We used a machine-learned model to estimate what the named method would give for every value below; these are not calculations or measurements. Some random noise has been added.

Q: What is the surrogate hybrid DFT (HSE06) binding energy (positive if they attract) (between neutral defects) for a complex of interstitial manganese and interstitial cobalt in wurtzite aluminum nitride (P6₃mc)? A: about 1.6 eV.
Using surrogate hybrid DFT (HSE06), we find that the association energy (neutral defects, energy cost of separating the pair) for a vacancy of N next to Ru on B's site in h-BN (P63/mmc) is 4.46 eV.
The predicted E_bind (neutral defects, > 0 is attractive) for the F_O–Al_i center in ordered Hf0.5Zr0.5O2 (Pc, atomically ordered alloy), using surrogate hybrid DFT (HSE06), is 0.0 eV.
Based on surrogate hybrid DFT (HSE06), the pair binding energy (neutral defects, energy released on pairing) for the Cd–N complex (Cd_{Hf}–N_{i}) in m-HfO2 is estimated at about 2.1 eV.
Q: What is the surrogate hybrid DFT (HSE06) binding energy Eb (positive = bound) for neutral pair from neutral constituents for Mn replacing Ti paired with C in an interstitial position in tetragonal strontium titanium oxide (#140)? A: 2.44 eV.
